Estimates, from a fitted model

# ML-estimated electronic permittivity; ML-estimated heat of formation [eV per atom]; ML-estimated static dielectric constant
TbGaAg12Ge3O15 = 4.51, -1.11, 10.6
B0.48As1.52FeSe4 = 10.0, -0.23, 15.2
GaSb4S8 (F-43m) = 9.8, -0.39, 55
CeBa4P12 = 9.9, -0.96, 17.3
Li2SiF6 = 1.84, -3.43, 6.0
Cu0.84Mg0.16O = 6.6, -1.11, 10.7
AlSe = 6.3, -0.98, 8.4
Cl9Cs5Pb = 2.77, -1.88, 8.2